SiO2/HfO2 (amorphous, oxide dipole layer with Dy/Lu = 50/50) by ML-DFT-r2SCAN (remark: a learned potential made the glass; this method failed a lab check; the HfO2 is largely crystalline) → change in threshold voltage -0.309 V
GeO_x-inserted amorphous SiO2/HfO2 at a cation dose of 10.9×10¹⁴ cm⁻² by ML-DFT-r2SCAN (remark: a learned potential made the glass; this method failed a lab check; the HfO2 is largely crystalline) → change in threshold voltage -0.060 V
SiO2/HfO2 (amorphous, oxide dipole layer with Dy/Rb = 75/25) by ML-DFT-r2SCAN (remark: a learned potential made the glass; this method failed a lab check; the HfO2 is largely crystalline) → change in threshold voltage -0.798 V
amorphous SiO2/HfO2 with an oxide layer of 50% Ce and 50% Te by ML-DFT-r2SCAN (remark: a learned potential made the glass; this method failed a lab check; the HfO2 is largely crystalline) → change in threshold voltage -0.630 V
amorphous SiO2/HfO2 with an oxide layer of 50% P and 50% U by ML-DFT-r2SCAN (remark: a learned potential made the glass; this method failed a lab check; the HfO2 is largely crystalline) → change in threshold voltage -0.452 V
amorphous SiO2/HfO2 with an oxide layer of 75% Tl and 25% Sc by ML-DFT-r2SCAN (remark: a learned potential made the glass; this method failed a lab check; the HfO2 is largely crystalline) → change in threshold voltage -1.001 V
SiO2/HfO2 (amorphous, oxide dipole layer with Ga/Nb = 50/50) by ML-DFT-r2SCAN (remark: a learned potential made the glass; this method failed a lab check; the HfO2 is largely crystalline) → change in threshold voltage 0.001 V
SiO2/HfO2 (amorphous, oxide dipole layer with Li/Pa = 50/50) by ML-DFT-r2SCAN (remark: a learned potential made the glass; this method failed a lab check; the HfO2 is largely crystalline) → change in threshold voltage -0.590 V
SiO2/HfO2 (amorphous, oxide dipole layer with Mo/Sn = 75/25) by ML-DFT-r2SCAN (remark: a learned potential made the glass; this method failed a lab check; the HfO2 is largely crystalline) → change in threshold voltage -0.230 V
SiO2/HfO2 (amorphous, oxide dipole layer with Sc/Sr = 75/25) by ML-DFT-r2SCAN (remark: a learned potential made the glass; this method failed a lab check; the HfO2 is largely crystalline) → change in threshold voltage -0.453 V
amorphous SiO2/HfO2 with an oxide layer of 75% Sc and 25% In by ML-DFT-r2SCAN (remark: a learned potential made the glass; this method failed a lab check; the HfO2 is largely crystalline) → change in threshold voltage -0.115 V
amorphous SiO2/HfO2 with an oxide layer of 50% Ag and 50% W, at 3.6×10¹⁴ cations/cm² by ML-DFT-r2SCAN (remark: a learned potential made the glass; this method failed a lab check; the HfO2 is largely crystalline) → change in threshold voltage -0.679 V
TiO_x-inserted amorphous SiO2/HfO2 at a cation dose of 3.6×10¹⁴ cm⁻² by ML-DFT-r2SCAN (remark: a learned potential made the glass; this method failed a lab check; the HfO2 is largely crystalline) → change in threshold voltage -0.090 V
SiO2/HfO2 (amorphous, oxide dipole layer with Tc/Te = 75/25) by ML-DFT-r2SCAN (remark: a learned potential made the glass; this method failed a lab check; the HfO2 is largely crystalline) → change in threshold voltage -0.336 V
SiO2/HfO2 (amorphous, oxide dipole layer with Sr/P = 50/50) by ML-DFT-r2SCAN (remark: a learned potential made the glass; this method failed a lab check; the HfO2 is largely crystalline) → change in threshold voltage -0.680 V
amorphous SiO2/HfO2 with an oxide layer of 75% In and 25% W by ML-DFT-r2SCAN (remark: a learned potential made the glass; this method failed a lab check; the HfO2 is largely crystalline) → change in threshold voltage -0.166 V
amorphous SiO2/HfO2 with an oxide layer of 75% Be and 25% Sn by ML-DFT-r2SCAN (remark: a learned potential made the glass; this method failed a lab check; the HfO2 is largely crystalline) → change in threshold voltage 0.064 V
SiO2/HfO2 (amorphous, oxide dipole layer with Ge/Sn = 75/25) by ML-DFT-r2SCAN (remark: a learned potential made the glass; this method failed a lab check; the HfO2 is largely crystalline) → change in threshold voltage -0.081 V
amorphous SiO2/HfO2 with an oxide layer of 50% La and 50% V by ML-DFT-r2SCAN (remark: a learned potential made the glass; this method failed a lab check; the HfO2 is largely crystalline) → change in threshold voltage -0.386 V
amorphous SiO2/HfO2 with an oxide layer of 75% Mg and 25% Pb by ML-DFT-r2SCAN (remark: a learned potential made the glass; this method failed a lab check; the HfO2 is largely crystalline) → change in threshold voltage -0.549 V
SiO2/HfO2 (amorphous, oxide dipole layer with Ag/Sr = 75/25) by ML-DFT-r2SCAN (remark: a learned potential made the glass; this method failed a lab check; the HfO2 is largely crystalline) → change in threshold voltage -1.058 V
SiO2/HfO2 (amorphous, oxide dipole layer with Ac/Nb = 75/25) by ML-DFT-r2SCAN (remark: a learned potential made the glass; this method failed a lab check; the HfO2 is largely crystalline) → change in threshold voltage -0.502 V
SiO2/HfO2 (amorphous, oxide dipole layer with Ba/In = 75/25) by ML-DFT-r2SCAN (remark: a learned potential made the glass; this method failed a lab check; the HfO2 is largely crystalline) → change in threshold voltage -1.149 V
amorphous SiO2/HfO2 with an oxide layer of 75% Pa and 25% Tl by ML-DFT-r2SCAN (remark: a learned potential made the glass; this method failed a lab check; the HfO2 is largely crystalline) → change in threshold voltage -0.358 V
SiO2/HfO2 (amorphous, oxide dipole layer with Ge/Rb = 75/25) by ML-DFT-r2SCAN (remark: a learned potential made the glass; this method failed a lab check; the HfO2 is largely crystalline) → change in threshold voltage -0.700 V
a-SiO2/NbO_x/a-HfO2 by ML-DFT-r2SCAN (remark: a learned potential made the glass; this method failed a lab check; the HfO2 is largely crystalline) → change in threshold voltage -0.238 V
SiO2/HfO2 (amorphous, oxide dipole layer with Ti/Zr = 75/25) by ML-DFT-r2SCAN (remark: a learned potential made the glass; this method failed a lab check; the HfO2 is largely crystalline) → change in threshold voltage -0.066 V
SiO2/HfO2 (amorphous, oxide dipole layer with W/Ce = 75/25) by ML-DFT-r2SCAN (remark: a learned potential made the glass; this method failed a lab check; the HfO2 is largely crystalline) → change in threshold voltage -0.393 V
SiO2/HfO2 (amorphous, oxide dipole layer with Na/Tb = 75/25) by ML-DFT-r2SCAN (remark: a learned potential made the glass; this method failed a lab check; the HfO2 is largely crystalline) → change in threshold voltage -1.353 V
amorphous SiO2/HfO2 with an oxide layer of 75% Al and 25% Sm by ML-DFT-r2SCAN (remark: a learned potential made the glass; this method failed a lab check; the HfO2 is largely crystalline) → change in threshold voltage -0.081 V
SiO2/HfO2 (amorphous, oxide dipole layer with Ca/Pb = 75/25) by ML-DFT-r2SCAN (remark: a learned potential made the glass; this method failed a lab check; the HfO2 is largely crystalline) → change in threshold voltage -0.905 V
amorphous SiO2/HfO2 with an oxide layer of 75% Mo and 25% Ag by ML-DFT-r2SCAN (remark: a learned potential made the glass; this method failed a lab check; the HfO2 is largely crystalline) → change in threshold voltage -0.510 V